These calculated values have been blurred a little, so none is exact

approximate hybrid DFT (HSE06) predicts that the (Ge_Zr–Cl_O) defect complex in monoclinic zirconium oxide has a transition level below conduction band (+1/-1) of 1.45 eV.
approximate hybrid DFT (HSE06) predicts that the (N_O–Al_Hf) defect complex in polar orthorhombic hafnium dioxide (Pca21, No. 29) has a transition level above valence band (-1/-2) of 2.42 eV.
approximate hybrid DFT (HSE06) predicts that Mg on Al's site next to N on O's site in α-Al2O3 (R-3c) has a binding energy (positive if they attract) (Mg_Al(-1) + N_O(+3) → Mg_Al–N_O(+2)) of 1.76 eV.